compound; symmetry; case; functional; remark; result
CaCuScSeS2; Cmcm; (110) surface; ML-r2SCAN+rVV10; -; surface energy 0.8 J/m²
orthorhombic Li2PdO2; Immm; interstitial H (H(i)); ML-r2SCAN with HSE06 band edges; further charges may be stable; transition level above valence band (0/-1) 2.5 eV
Ni3Sb on AlGaN2(000-1); -; -; ML-r2SCAN with HSE06 band edges; this method failed a lab check; electron barrier 2.5 eV
Fe63Cr10P27 glass (at.%); -; -; ML-r2SCAN meta-GGA; a learned potential made the glass; formation energy -0.1 eV/atom